{"compound": "ordered Mg0.875Zn0.125TiN2", "space_group": "R-3m, No. 166", "system": "temperature: 300", "method": "ML-r2SCAN+rVV10", "direction-averaged phonon thermal conductivity of the isotopically pure crystal at room temperature from the Boltzmann transport equation with r2SCAN [W/(m K)]": 6}
{"compound": "Sr2MgSe3", "space_group": "Immm", "method": "ML-r2SCAN+rVV10", "electron band mass [m_0]": 0.4}
{"compound": "lead(001)/scandium disilicate (110) (thortveitite structure) stack", "method": "ML-r2SCAN+rVV10 with HSE06 band edges", "n-type Schottky barrier height [eV]": 1.8}
{"compound": "a-Lu0.41Ge0.37Zr0.22O1.795", "method": "ML-r2SCAN+rVV10", "remark": "a learned potential made the glass", "volumetric mass density [g/cm³]": 6.6}
{"compound": "Rh3Sm2Zn(20-25) surface", "space_group": "R-3m, No. 166", "method": "ML-r2SCAN", "electron work function [eV]": 3.4}
{"compound": "BaZrO3", "space_group": "R-3c", "system": "Tb on Ba's site, in the growth that favours it most", "method": "ML-r2SCAN with HSE06 band edges", "remark": "further charges may be stable", "formation energy (EF = Eg/2) [eV]": -0.5}
{"compound": "ordered Ba2LiLaTe1.5Se2.5", "space_group": "P3m1, No. 156", "method": "ML-r2SCAN+rVV10", "estimated band gap [eV]": 1.7}
{"compound": "a-Al0.51Ti0.39Hf0.1O1.745", "method": "ML-r2SCAN+rVV10", "remark": "a learned potential made the glass", "formation energy E_f [eV atom⁻¹]": -3.3}
{"compound": "AlHPRb", "space_group": "P63mc, No. 186", "method": "ML-r2SCAN", "effective mass of holes [m_0]": 1.3}
{"compound": "β-Al0.25In0.5Ga1.25O3/β-AlGaO3 heterostructure, (−201) orientation, at the in-plane lattice constant of β-Ga2O3", "method": "an ML model of a dielectric-dependent hybrid+SOC", "remark": "this method failed a lab check", "hole barrier from β-Al0.25In0.5Ga1.25O3 into β-AlGaO3 [eV]": 0.5}
{"compound": "ordered Hf1.5Zr1.5Mn2Rh", "space_group": "Pm, No. 6", "system": "neutral missing Mn atom, Mn-rich", "method": "ML-r2SCAN", "E_form [eV]": 1.6}
{"compound": "HPuSc2W6", "space_group": "P1, No. 1", "method": "ML-HSE06", "estimated band gap [eV]": 0.0}